CsFe2Te2Cl15 is described by an ML-estimated high-frequency dielectric constant of 3.90. Take the ML-estimated lattice parameter a of YSc2Cu2Se2O4 (I4/mmm, no. 139) to be 3.705 ångströms.